Estimates, from a fitted model

Columns: ML-estimated fundamental band gap [electron volts]; ML-estimated incompressibility [GPa]
In3.6Cr0.4Se3 is 0.78 37
Rb2Nb2GeCl16 is 2.79 11
RbCuS is 2.27 24
cubic Cu1.6Bi0.4O (space group Pn-3m) is 1.53 77
K2Br4O11 is 4.68 17
Cs2VTlS4 is 2.04 18
monoclinic ZrK2Ag2S4 (space group C2/m) is 2.41 33
SrScVO5 is 2.97 90
Yb0.75Ho0.25V2FeO8 is 2.46 110
KCoNa4O4 is 1.26 48
NbPO is 1.05 220
tetragonal ZnGa2S0.05Se3.95 (space group I-42m) is 2.38 48
CuCIN is 3.61 25
Mo0.08PbW0.92O4 is 3.88 64
KRb4Pt2I12Cl is 1.29 14
tetragonal Bi0.53Dy0.47VO4 (space group I4_1/amd) is 2.66 120
KRu0.36Mo0.64O3 is 1.56 47
orthorhombic Sr2Os2O7 (space group Imma) is 0.28 150
orthorhombic BaCuDyS3 (space group Pnma) is 2.32 58
Ag2S0.7O0.3 is 1.00 65
Sr2Li2MgMoO7 is 3.08 100
ZnBr0.06I1.94O6 is 3.86 25
K2PdO2I2 is 1.40 20
hexagonal Cd0.96In0.04S (space group P6_3mc) is 2.46 60
LuNbTe4 is 0.44 36
Ag3PS3 is 2.38 34
Sn2SbS1.69Se0.31Cl3 is 1.93 24
Cu2Hg0.72Tm0.28Cl4 is 2.42 26
Na2HgSiTe4 is 1.18 23
BeAs2Si is 1.70 90
Ge4.8Sn0.2Te4Se is 0.65 36
Dy1.4La0.6Zr2O7 is 4.88 170